Output of a DFT surrogate for possibly hypothetical materials

[ML-DFT (r2SCAN)] CaMg(CO3)2 (R-3, No. 148): ion-clamped dielectric constant (r²SCAN) = 2.65
[ML-DFT (r2SCAN)] GdCu8Si2Rh16 (I4/mmm, No. 139): ΔH_f = -0.21 eV atom⁻¹
[ML-DFT (r2SCAN)] Zr2S2C3 (111) surface (C2/m, No. 12): WF = 4.21 eV
[ML-r2SCAN+rVV10] amorphous Ti59Fe24Ge17 oxide (remark: a learned potential made the glass): energy of formation = -2.77 eV atom⁻¹
[ML-r2SCAN+rVV10 with HSE06 band edges] BaCa2P2 (P-3m1, No. 164), native Ca interstitial, optimal growth conditions for forming the defect (remark: further charges may be stable): formation energy for E_F in the middle of the band gap = -0.21 eV
[ML-DFT (r2SCAN)] SrMg2PbS4 (100) surface (P4/mmm, No. 123): specific surface energy = 0.33 J/m2
[ML-r2SCAN+rVV10] bilayer SiAs (remark: this method failed a lab check): W_sep = 0.257 J/m2
[ML-r2SCAN+rVV10 with HSE06 band edges] W5Si3(100) contact on LaNbO4(22-1) (remark: this method failed a lab check): Schottky barrier Φ_n = 1.19 eV
[ML-DFT (r2SCAN)] amorphous As63Si24Ge13 oxide (remark: a learned potential made the glass): low-frequency dielectric constant = 6.59
[ML-r2SCAN+rVV10] a-P66H34 (2.191 g/cm3) (remark: a learned potential made the glass): elastic modulus (E) = 64 GPa
[ML-DFT (r2SCAN)] Y3NiN (Cmcm, No. 63): ΔH_f = -0.84 eV atom⁻¹
[ML-DFT (r2SCAN)] Ti4Ga2AlGe5 (116) surface (I-4m2, No. 119): WF = 4.33 eV
[an ML model of the study of a defect (r2SCAN, against HSE06's band edges)] Cu2CdSnSe3S (Cm, No. 8), Mg interstitial (remark: further charges may be stable): defect formation energy E_f (E_F at midgap, most favorable chemical potentials) = 1.95 eV
[ML-r2SCAN with HSE06 band edges] InGaP2 (R3m, No. 160), Cr-on-Ga substitution (remark: further charges may be stable): acceptor ionization energy (−/0) = 0.89 eV
[ML-DFT (r2SCAN)] a-(La2O3)0.336(SiO2)0.54(Nb2O5)0.124 (remark: a learned potential made the glass): predicted band gap E_g including band-tail states = 3.83 eV
[ML-r2SCAN+U+rVV10, with HSE06's ε∞] Ni2Si(P2O7)2 (P-1, No. 2): total (electronic + ionic) dielectric constant = 5.71
[ML-r2SCAN+U] CsMn3O6 (I-4), (102) surface: IP = 4.77 eV
[ML-r2SCAN+rVV10] HfSiS/1L PtSe2: unrelaxed work of separation W_sep = 0.30 J/m2
[ML-HSE06 on a learned potential's paths] Sr2ZnO3 (C2/c, No. 15), Va_Zn migration, ion charge: 2, path: the easiest: migration energy = 2.97 eV
[ML-DFT (r2SCAN)] La2Pd3Ga4 (010) surface (Cmcm, No. 63): specific surface energy = 1.12 J/m2
[ML-DFT (r2SCAN)] RbAcCr2O8 (01-13) surface (P-3m1, No. 164): specific surface energy = 0.28 J/m2
[ML-DFT (r2SCAN)] Hf3Pb in contact with Al2O3 (remark: a learned potential made the glass; this method failed a lab check): effective workfunction Φ_eff = 3.84 eV
[ML-DFT (r2SCAN)] Zr9Co7In14 (Fm-3m, No. 225): ΔH_f = -0.30 eV atom⁻¹
[ML-DFT (r2SCAN)] In2(SiN2)3 (R-3c) (remark: without LO-TO splitting): highest phonon wavenumber at q = 0 (without LO–TO splitting) = 1046 cm^-1